## orthorhombic Au9AgMn4Cs5 [Cmmm, no. 65]
ML-DFT (r2SCAN) results
elastic constant (C33): 49 GPa

## Hf2Au7 [P-31m]
ML-DFT (r2SCAN) results
cohesive energy: 4.45 eV/atom

## Ni (001) coating on calcite-type CaCO3 (10−14)
ML-r2SCAN+rVV10 results
remark: this method failed a lab check
work of adhesion (at most twice the metal's surface energy): 0.87 J/m²

## chalcopyrite SnMgSb2
ML-r2SCAN+rVV10 and r2SCAN results
electron polaron binding: 1 meV

## orthorhombic ZnCO3 [Pnma, no. 62], vacancy on the O sublattice (VO), in the growth that favours it most
ML-r2SCAN with HSE06 band edges results
remark: further charges may be stable
formation energy with Fermi level at valence band top (charge +2): -2.52 eV

## trigonal Ru2BaO6 [P-31m, no. 162]
ML-PBEsol+U results
birefringence: 1.181

## trigonal TiInSr2S6 [P3m1, no. 156]
ML-DFT (r2SCAN) results
vibrational free energy (1000 K): -391 meV/atom

## Cd5SeS4 [Cmc21]
ML-r2SCAN+rVV10 shifted to the HSE06 gap results
refractive index at 589 nm (along c): 2.51